ML-DFT-r2SCAN gives tetragonal Nb2MoSb2 (201) [P4/mbm] a work function of 4.30 eV.
an ML model of a learned potential predicts that amorphous Si53La39Y8 oxide has a density of 4.30 g/cm³.
ML-DFT-HSE06 gives monoclinic Ti5CrN6 [C2/m] a predicted band gap of 0.00 eV.
ML-r2SCAN with HSE06's shift predicts that a-Te82Sb12P6 (remark: a learned potential made the glass; this method failed a lab check) has a predicted Tauc gap of 0.48 eV.
ML-r2SCAN+rVV10 predicts that rhombohedral Ba5PtAs2O [R3] (remark: without LO-TO splitting) has a highest zone-center phonon of 263 cm-1.
ML-DFT-r2SCAN predicts that orthorhombic HfGeMn [Pmmn] has a predicted band gap of 0.00 eV.
ML-DFT-r2SCAN gives orthorhombic Y2MnRh3O12 [Pbcn] (temperature: 300) a mean lattice thermal conductivity with one isotope of each element at 300 K by the Boltzmann equation in r2SCAN of 4.8 W/(m K).
ML-r2SCAN+rVV10 predicts that amorphous Hf43Zr33Sr24 oxide (remark: a learned potential made the glass) has a formation energy of -3.64 eV/atom.
ML-DFT-r2SCAN predicts that a single Bi ↔ Ir site swap in Bi1 Ca6 Ir2 [No. 71] (charge: 0) has an energy to exchange two nearby atoms of 1.59 eV.
ML-DFT-r2SCAN gives tetragonal LaBi2O4I [P4/mmm] a hole mass of 0.88 m_e.
ML-r2SCAN with HSE06's shift gives a-Zn37Se34Te29 (remark: a learned potential made the glass; this method failed a lab check) a predicted Tauc gap of 1.31 eV.
ML-r2SCAN, averaged at 300 K, over all directions gives orthorhombic FrBr3 [Pnma] a mean hole mass of 4.6 mₑ.